Calculated results with some random noise added

rutile GeO2, 1NN complex of substitutional Ga on the Ge site with one As atom in place of a host Ge atom
functional: approximate HSE06
binding energy for E_F pinned at the valence band's top: -0.05 eV